Estimates for ideal, clean interfaces

ML-r²SCAN+rVV10 predicts that P42/mnm RuO2(100) on P-62m TaN(11-20) has an ideal work of separation of 2.1 J/m^2.

ML-r²SCAN+rVV10 predicts that CaF2(110) on top of NaF(100) has an ideal work of separation of 0.6 J/m^2.

ML-r²SCAN+rVV10 predicts that Sr2In2O5(100) on top of PtAs2(100) has an ideal work of separation of 1.9 J/m^2.

ML-r²SCAN+rVV10 predicts that Na3AgO2(001) on top of CaTiO3(010) has an ideal work of separation of 1.6 J/m^2.